Estimates for ideal, clean interfaces

formula, functional, remark, interfacial work of separation [J/m2]
film of cubic TaIr3(111) on post-perovskite CaPtO3(001), surrogate r2SCAN+rVV10, this method failed a lab check: work of separation, 2.22
film of cubic LaMg2(111) on hexagonal PtSn(10-10), surrogate r2SCAN+rVV10, -, 2.49